Output of a DFT surrogate for known or invented materials (not simulated directly)

Compound, Symmetry, Method, Fermi-level spin polarization magnitude [%]
trigonal BiFeLaO6, P-31c, ML-r²SCAN+rVV10, 77.2